Machine-learning estimates, not calculations

* Pnnm PtGe2(010) on I4/mcm Mo2B(101): ML-r2SCAN+rVV10 W_sep 3.34 J/m^2